Estimated by a model fitted to DFT

| Crystal | Space group | Case | Functional | Remark | Result |
|---|---|---|---|---|---|
| Si | - | interstitial N (Nᵢ) diffusion, neutral charge state | surrogate r²SCAN | - | migration barrier 0.99 eV |
| alpha-Al₂O₃ | - | (C_O + Br_O) complex | ML-HSE06 | shallow levels aren't counted | (0/−) CTL below the CBM 3.54 eV |
| HfZrO₄ | Pc | (F_O + As_Hf) complex, alloy with ordered site occupancy | ML-estimated HSE06 | shallow levels aren't counted | (2+/0) CTL above the VBM 3.23 eV |
| rhombohedral perovskite LaAlO₃ | - | (Ta_Al + Hf_Al) complex | estimated HSE06 | - | binding energy of the complex for Hf_Al⁺ + Ta_Al⁺ → (Hf_Al–Ta_Al)²⁺ (> 0 is attractive) 0.05 eV |
| AlN | - | (O_N + B_Al) complex | ML-HSE06 | shallow levels aren't counted | (+/−) CTL above the VBM 5.05 eV |
| rutile TiO₂ | - | (Sb_Ti + Ca_Ti) complex | ML-predicted HSE06 | - | binding energy of the complex for Ca_Ti²⁻ + Sb_Ti⁺ → (Ca_Ti–Sb_Ti)⁻ (> 0 is attractive) 0.1 eV |
| alpha-SnO | P4/nmm | Mn on Sn's site next to Re on Sn's site | estimated HSE06 | shallow levels aren't counted | (2+/+) CTL above the VBM 0.45 eV |
| ZnO | - | (Nb_Zn + Li_Zn) complex | estimated HSE06 | - | binding energy of the complex for Li_Zn⁻ + Nb_Zn²⁺ → (Li_Zn–Nb_Zn)⁺ (> 0 is attractive) 1.09 eV |
| SiO2 | P3221 | vanadium migration by the interstitial mechanism, α-quartz, charge +3 | surrogate r²SCAN | - | migration barrier 0.54 eV |
| monoclinic HfO2 | P21/c | Ni on Hf's site next to interstitial H | surrogate HSE06 | - | binding energy of the complex for Ni_Hf⁻ + Hᵢ⁺ → (Ni_Hf–Hᵢ)⁰ (> 0 is attractive) 0.86 eV |
| ZrO2 | P21/c | Al migration by the vacancy mechanism, monoclinic, on Zr's site, paired with a vacancy of Zr, charge -5 | ML-estimated HSE06 | - | migration barrier 2.14 eV |
| CaF₂ | Fm3̄m | interstitial Au (Auᵢ) diffusion, fluorite-type, 3+ charge state | surrogate HSE06 | - | migration barrier 2.24 eV |
| InGaZnO₄ | P2/m | (Zr_In + As_In) complex, alloy with ordered site occupancy | ML-HSE06 | - | binding energy of the complex for neutral pair from neutral constituents (> 0 is attractive) 0.23 eV |
| zinc-blende GaAs | F-43m | Cl on As's site next to interstitial vanadium (V, which isn't a vacancy) | ML-predicted HSE06 | - | binding energy of the complex for neutral pair from neutral constituents (> 0 is attractive) 0.85 eV |
| SiGe | F4̄3m | interstitial vanadium diffusion, ordered zinc-blende, 2+ charge state | estimated r²SCAN | - | migration barrier 1.45 eV |
| rutile SnO2 | P42/mnm | Y on Sn's site next to Zn on Sn's site | ML-estimated HSE06 | - | binding energy of the complex for Y_Sn⁻ + Zn_Sn⁻ → (Y_Sn–Zn_Sn)²⁻ (> 0 is attractive) 0.25 eV |